Estimates, from a fitted model

For each compound: ML-estimated bandgap [electron volts]; ML-estimated highest optical mode frequency [cm⁻¹]; ML-estimated enthalpy of formation [eV/at.]; ML-estimated Young modulus [GPa]; ML-estimated indentation hardness [gigapascals]
IAuPbO$_{2}$, 1.96, 560, -0.69, 42.4, 1.85
Bi2Te1.47O1.53, 0.34, 380, -0.73, 57, 1.43
PtI2N4O2, 1.59, 1700, 0.09, 18.8, 1.64
CuAl0.43Ga0.57O2, 2.79, 770, -1.92, 186, 8.0
Na$_{3}$Sb$_{0.4}$V$_{0.6}$O$_{4}$, 3.24, 760, -2.13, 83, 2.86
CuTi$_{0.71}$Co$_{1.29}$S$_{4}$, 0.24, 400, -0.79, 100, 4.21
Yb$_{0.25}$Sm$_{0.75}$CeTe$_{3}$, 0.61, 170, -1.64, 62, 1.84
Eu$_{0.05}$Sr$_{3.3}$Pr$_{0.66}$Bi$_{3}$, 0.29, 150, -1.06, 50, 1.62
AlLa$_{4}$SbO$_{9}$, 4.04, 780, -3.34, 118, 6.4
Li$_{2.85}$Na$_{0.15}$N, 2.24, 710, -0.42, 75, 4.04
Zr$_{5}$Y$_{4}$S$_{16}$, 1.68, 380, -2.03, 90, 3.66
Cd3.6RbS12Sc5Zn0.4, 2.16, 380, -1.64, 71, 3.18
Ba$_{3}$Y$_{2}$O$_{5}$Cl$_{2}$, 5.07, 580, -3.41, 90, 3.40
Ba2B4S13, 3.26, 860, -0.90, 33.6, 2.32
Cs$_{2}$SnI$_{5.13}$Br$_{0.87}$, 1.32, 180, -1.12, 13.5, 0.64
CuGa$_{3}$Na$_{2}$Se$_{6}$, 1.97, 280, -0.88, 42.7, 2.30
Ce$_{3.2}$Sm$_{0.8}$Te$_{3}$Se$_{4}$, 0.63, 190, -1.86, 73, 2.37
PrNi0.2Cu0.8H3SO7, 3.21, 2800, -1.82, 71, 3.87
La$_{3}$Ge$_{2}$Se$_{8}$I (C2/c), 1.80, 290, -1.41, 55, 2.58
SrMg$_{3}$H$_{2}$C$_{5}$O$_{13}$, 5.59, 2300, -2.04, 85, 4.33
FeCu2GeTe4, 0.80, 230, -0.15, 56, 2.40
AlFeSeC, 1.00, 880, -0.31, 113, 5.5
PbO$_{0.77}$Se$_{0.23}$ (Fm-3m), 1.17, 340, -0.98, 51, 1.51
NaB$_{3}$As$_{0.16}$P$_{1.84}$S$_{10}$, 3.21, 900, -0.56, 28.9, 2.24
Li2Ga2GeS5.85Se0.15, 3.55, 460, -1.00, 53, 3.44
Sb$_{0.9}$Au$_{0.1}$I (C2/m), 1.09, 180, -0.22, 22.0, 0.83
ZnS$_{0.62}$Se$_{0.38}$, 3.10, 320, -0.99, 84, 1.74
Na$_{0.1}$Ag$_{0.9}$C$_{6}$O$_{2}$N$_{2}$H$_{5}$S, 2.98, 3200, -0.19, 19.1, 1.68
Cu0.32Ag7.68GeS6, 1.21, 380, -0.20, 37.5, 1.08
BaSr$_{5}$Te$_{6}$, 3.34, 140, -1.97, 53, 1.36
CaS$_{0.99}$Te$_{0.01}$, 4.50, 240, -2.48, 101, 2.64
BeP$_{2}$ (P4$_{3}$2$_{1}$2), 1.94, 660, -0.45, 161, 10.9